Neural-network predictions for possibly hypothetical materials (not simulated directly)

[ML-PBE0] Co2 H1 La3 O12 Ti2 in #201 (remark: without LO-TO splitting): highest phonon wavenumber at q = 0 (without LO–TO splitting) = 1958 cm⁻¹
[ML-HSE] praseodymium tungsten oxide (Pr2W3O12) in #164 (remark: 4f levels left out): estimated electronic band gap = 6.11 eV